Machine-learning estimates, not calculations

estimated HSE06 gives the Sn_Hf-Be_i complex in baddeleyite-type HfO2 a binding energy of the -2 complex of 0.55 eV. estimated HSE06 predicts that Bi replacing a C atom next to Cl replacing a Si atom in 3C-SiC has a binding energy for Bi_C(0) + Cl_Si(0) → Bi_C–Cl_Si(0) of 2.28 eV.